Estimates for ideal, clean interfaces

[estimated r2SCAN+rVV10] orthorhombic BaPd (010) on top of orthorhombic K₂PtS₂ (001) (remark: this method failed a lab check: work of separation): work of separation W_sep = 0.4 J m-2
[estimated r2SCAN+rVV10] gallium (010)–TiO2-terminated cubic perovskite-structured barium titanate (001) interface (remark: this method failed a lab check: a work of adhesion's change between two substrates): work of separation W_sep = 1.02 J m-2
[estimated r2SCAN+rVV10] tetragonal zirconium silicon sulfide (001) on top of tetragonal Ag₂BaGeS₄ (001) (remark: this method failed a lab check: work of separation): work of separation W_sep = 0.38 J m-2
[estimated r2SCAN+rVV10] cubic LaPt₂ (100) on top of orthorhombic indium monosulfide (100) (remark: this method failed a lab check: work of separation): work of separation W_sep = 2.1 J m-2
[estimated r2SCAN+rVV10] fcc rhodium (111) on top of CsCl-type PrHg (100): work of separation W_sep = 4.2 J m-2
[estimated r2SCAN+rVV10] cubic cesium hydride (100) on top of rhombohedral barium hexafluorogermanate (101̄0): work of separation W_sep = 0.41 J m-2
[estimated r2SCAN+rVV10] monoclinic cobalt monogermanide (001) on top of pyrite-type palladium diarsenide (100): work of separation W_sep = 2.54 J m-2
[estimated r2SCAN+rVV10] half-Heusler VFeSb (110) on top of rhombohedral alumina (0001): work of separation W_sep = 1.1 J m-2
[estimated r2SCAN+rVV10] I41/a SrWO4(001) on F-43m ZnSe(110): work of separation W_sep = 0.44 J m-2
[estimated r2SCAN+rVV10] tetragonal Pt₃Ge (112) on top of cubic aluminum phosphide (110) (remark: this method failed a lab check: work of separation): work of separation W_sep = 2.14 J m-2
[estimated r2SCAN+rVV10] tetragonal Ba₂Nb₅O₉ (001) on top of orthorhombic V₃B₄ (110): work of separation W_sep = 1.91 J m-2
[estimated r2SCAN+rVV10] fcc silver (100) on top of orthorhombic Sr₂In₂O₅ (100) (remark: this method failed a lab check: work of separation): work of separation W_sep = 1.39 J m-2
[estimated r2SCAN+rVV10] Pm-3m ScPt3(100) on P-6m2 MoC(10-11): work of separation W_sep = 4.13 J m-2
[estimated r2SCAN+rVV10] cubic CsHgF₃ (100) on top of cubic magnesium sulfide (100): work of separation W_sep = 1.48 J m-2
[estimated r2SCAN+rVV10] cubic Ni₃Ge (100) on top of β-Ta₂N (112̄1̄): work of separation W_sep = 4.93 J m-2
[estimated r2SCAN+rVV10] cementite-type Cr₃C (001) on top of hexagonal ZrNi₃ (101̄1): work of separation W_sep = 5.38 J m-2